At the ML-r²SCAN+rVV10 with HSE06 band edges level, the P6_3/mmc SrIn2P2(0001)/I-42d CuInS2(101) interface shows a valence-band edge of the film above that of the substrate of 0.59 eV. At the ML-r²SCAN+rVV10 level, Zn(0001) on CaSnO3(001) (orthorhombic perovskite structure) (remark: this method failed a lab check) shows an ideal work of separation (W_sep) of 0.90 J/m². At the ML-HSE06 level, SnBaS2 (#8) shows a predicted band gap of 1.14 eV. At the ML-r²SCAN+rVV10 level, Th2Si6PbO18 (#14) shows a hole eff. mass of 8.8 m₀. At the ML-r²SCAN level, the (001) surface of Rb4Be3O5 (C2/c) shows a specific surface energy of 0.35 J/m². At the ML-r²SCAN level, Cu2Mg3Y (#191) shows a formation enthalpy of -0.09 eV per atom. At the ML-r²SCAN level, GdLu3Re6P12 (P-43m) shows a predicted band gap of 0.32 eV. At the ML-r²SCAN with HSE06 band edges level, the ZnTe(110)/ScPt3 interface (remark: this method failed a lab check) shows an n-type Schottky barrier height of 1.09 eV. According to ML-r²SCAN, a dilute Ag solute in Rh (Fm-3m) has a solution energy E_sol (elemental solute reference) of 1.13 eV. At the ML-r²SCAN+rVV10 level, a film of CuAu(101) on baddeleyite-type HfO2(001) (remark: this method failed a lab check) shows an ideal work of separation (W_sep) of 0.99 J/m². According to ML-r²SCAN, ZrHf7Se2S14 (#2) has a direction-averaged coefficient of linear thermal expansion (CLTE) at 300 K of 12.1 10⁻⁶/K. At the ML-r²SCAN level, Ru6ThY2 (#15) shows a rigidity modulus of 34.5 GPa.